The numbers that follow are not calculations or measurements: all are machine-learned estimates of what the specified method would give. Some random noise has been added.

For reference, the ML-predicted DFT (r2SCAN) interface segregation energy for Al on the Si sublattice at the interface of Ga (α-gallium) on Si (001) (remark: an idealized interface) is -0.3 eV.
The ML-predicted DFT (r2SCAN) functional places the energy of segregation (dopant at the optimal interface site minus dopant in the semiconductor) for an interface between Yb3Si5 (AlB2 type with ordered vacancies) and SiGe (001) containing a single Na interstitial (remark: an idealized interface) at about 0.0 eV.
Checked the ML-predicted DFT (r2SCAN) dopant segregation energy (positive if the dopant prefers the semiconductor interior to every interface site) for the Ti interstitial at the plane of contact between a-Ta0.8B0.2O2.3 and Si3Ge (001) (remark: an idealized interface; a learned potential made the glass) and got -1.18 eV.
ML-predicted DFT (r2SCAN) predicts the bulk-to-interface segregation energy for an interstitial Ti atom at the boundary between Si (110) and a film of ScGe (CrB type) (remark: an idealized interface) to be -2.3 eV.
With ML-predicted DFT (r2SCAN), the interfacial segregation energy for Ge on the Si sublattice at the interface of Zr5Pb3 (relaxed from COD 1522609) on Si (001) (remark: an idealized interface) is 0.0 eV.
